Estimates, from a fitted model

For each compound: ML-estimated energy gap [eV]; ML-estimated formation enthalpy [eV/atom]; ML-estimated Debye temperature θ_D [K]; ML-estimated room-temperature thermal conductivity [W/m·K]; ML-estimated static dielectric constant
Sr₂Bi₂Se₂S₃ | 1.00 -1.25 214 0.82 52
AgInS0.95Se1.05 (R-3m) | 1.34 -0.49 186 0.60 21.5
Yb₉Ta₅PdSe₂₇ | 0.72 -1.37 184 1.28 20.1
SrY2NiO5 | 2.47 -3.10 420 2.83 19.4
Tm2ZnO4 | 4.68 -3.33 391 4.86 12.4
Co₂Se₃ | 0.32 -0.37 322 2.59 19.3
Cr₂Sr₂SeO₁₀ | 1.69 -2.14 359 1.86 10.1
SiBaCl₃F₃ | 8.46 -3.02 256 1.53 7.3
Ba₅La₄Si₄O₂₂ | 6.02 -3.42 386 2.33 14.3
Sn₀.₃Ge₀.₇Se (Pnma) | 1.04 -0.34 205 0.96 26.7
ZnCd2Se3 | 1.96 -0.76 207 3.28 9.5
Cs₂Ni | 1.71 0.10 83.2 1.99 9.2
InAsS4 | 2.75 -0.35 203 2.06 9.8
Sb₂Zn₂O₇ | 3.65 -1.69 485 4.41 14.8
Mg2Al1.8Ce0.2Se3Te2 | 2.56 -1.16 213 1.75 9.7
Na₆Cs₄Br₁₈I₁₂Te₅ | 1.78 -0.96 120 0.378 8.9
HfCl3.95I0.05 | 4.75 -2.02 154 1.30 5.6
SnCe₂S₄ | 1.49 -1.87 270 0.90 27.8
GeCN2 | 3.29 0.23 466 31.2 8.9
Zn₂SiGeAs₄ (I4̄) | 1.49 -0.23 335 7.7 13.2
Ba2Hg0.2Be0.8S5 | 2.60 -1.54 234 0.87 11.0
Ag₆AsO₅Br | 1.71 -0.59 190 0.70 10.1
AgCd₂InS₄ | 1.87 -0.64 209 2.00 8.7
PbHgGeS4 | 2.18 -0.42 181 0.60 33.1